Estimates, from a fitted model

ML-estimated electronic dielectric constant
Pb0.5Sn0.5Se (space group Fm-3m, #225) | 27.8
BeCr3I11 | 5.6
Rb2PbSe2 | 4.74
Cs3Na9La6Ag4Te17 | 5.9
Na2MnTe2 | 5.2
Lu0.94Gd0.06F3 | 2.35
Cd3Pb2F14 | 2.46
CRb4 | 4.58
SnSb3F17 | 2.18
Ba2Te3O8 | 3.68
Sc0.9Sm0.1CuSe2 | 9.1
CsIrF5 | 2.68
Fe2GaO4 | 5.1
Bi0.19Y0.81VO4 | 4.25
Zn6Co6SnSe2O21 | 3.79
C0.3B0.7 | 7.6
Cs3Fe3Ni2F13 | 2.24
LiRhI4 | 6.2
NCl3 | 3.45
SrSc3Br11 | 3.53
Sm3FeN4 | 11.9
Sm3Fe5O12 | 4.87
SF2 | 2.40
MgF1.9H0.1 | 1.88
Bi0.37Y0.63VO4 | 4.67
Ti4BaCu3O12 | 6.2
Tl2S3 | 7.7
Cu2ZnSnS1.62Se2.38 | 8.2
SO | 3.18
Ge2MnTe3.8S0.2 (space group R-3m, #166) | 20.6
CsZnF3 | 2.22
Rb5Ti2F13 | 2.07